These calculated values have been blurred a little, so none is exact

approximate HSE06 predicts that the C_O-Ge_Al complex in α-Al2O3 (R-3c) (remark: C_O–Ge_Al(+3) has rearranged away from the named sites) has a fixed-charge binding energy for C_O(+2) + Ge_Al(+1) → C_O–Ge_Al(+3) of 0.27 eV.
approximate HSE06 gives Ti on Hf's site next to interstitial O in monoclinic HfO2 a binding energy for Ti_Hf(0) + O_i(+1) → Ti_Hf–O_i(+1) of 0.51 eV.